ML-r2SCAN+rVV10 with HSE06 band edges gives Fm-3m AgBr(100) on Fm-3m KBr(100), fit 2 a valence band discontinuity ΔEv (positive if higher in AgBr) of 1.66 eV.